Machine-learning estimates, not calculations

With ML-HSE06, we obtain for a complex of aluminum on the zirconium site and substitutional tantalum on the zirconium sublattice in baddeleyite (ZrO2) a complex binding energy for total charge +1 of 0.14 eV.
With ML-HSE06, we obtain for a Be_Ga substitution next to substitutional Y on the Ga sublattice in wurtzite GaN a complex binding energy for total charge -1 of 0.2 eV.